These calculated values have been blurred a little, so none is exact.

The E_v(AlAs0.3125P0.6875) - E_v(Al0.3125Ga0.6875As0.625P0.375) obtained with approximate HSE06 + spin-orbit coupling for the AlP0.6875As0.3125/Al0.3125Ga0.6875As0.625P0.375 heterojunction, coherently strained to (001)-oriented GaAs is about -0.50 eV.
Method: approximate HSE06 hybrid DFT; property: E(Si site, bulk Si0.25Ge0.75) − E(main interface site); structure: Mg substituting for Ge or Si at the interface of Ge grown on Si0.25Ge0.75(001) (1.59×10¹⁴ atoms/cm²) (remark: the alloy is an ordered stand-in); value: 0.20 eV.
The approximate HSE06 hybrid DFT result for the 3D migration energy barrier E_m of Cl_i migration in bixbyite In2O3 (charge state -1) is 2.1 eV.
If approximate r2SCAN meta-GGA is used for a complex of a C-for-O substitution and a C-for-O substitution in monoclinic ZrO2 (P21/c, no. 14) (remark: C_O–C_O(+8) has rearranged away from the named sites; C_O–C_O(+8) may not be converged; a level of C_O–C_O may be missing), the resulting metastable E(8+/7+) - E_VBM is about 0.61 eV.
Applied to a complex of an As-for-Si substitution and interstitial F in 4H-SiC (P63mc, no. 186), approximate r2SCAN meta-GGA gives the pairing energy for As_Si[+] + F_i[-] → (As_Si–F_i)[0] (> 0 is attractive) as about 0.62 eV.
If you need the pairing energy for C_N[-] + S_N[+] → (C_N–S_N)[0] (> 0 is attractive) for a complex of a C-for-N substitution and a S-for-N substitution in BN (F-43m, no. 216), approximate HSE06 hybrid DFT gives 0.98 eV.
If you need the E_c(AlN) - E_c(PbSe) for a film of AlN(10-10) [P63mc] on PbSe(100) [Fm-3m], approximate r2SCAN+rVV10 with HSE06 band edges gives 2.80 eV.
Based on approximate r2SCAN+rVV10 with HSE06 band edges, the E_c(HfS3) - E_c(WSSe) for a HfS3/WSSe heterobilayer is estimated at -1.39 eV.
For a complex of a F-for-O substitution and a N-for-O substitution in HfO2 (Pca21, no. 29), the lowest calculated energy vs. the NN pair (charge 0, separation 3.91 Å) at the approximate r2SCAN meta-GGA level of theory is about 0.1 eV.
The hole barrier height for PdGa5 deposited on Si(100) (remark: this method failed its lab check), according to approximate r2SCAN with HSE06 band edges, is about 1.0 eV.
Property: pairing energy for N_O[+] + N_O[+] → (N_O–N_O)[2+] (> 0 is attractive); system: a complex of a N-for-O substitution and a N-for-O substitution in θ-Al2O3; approximate PBE0 value: 2.61 eV.
